Surrogate-model predictions

Compound  Method  Remark  Ideal work of separation (W_sep) [J/m^2]
Ni(001) on Ta2O5(110) (B-type pentoxide structure)  ML-predicted r2SCAN+rVV10  this method failed a lab check: a work of adhesion's change between two substrates  1.47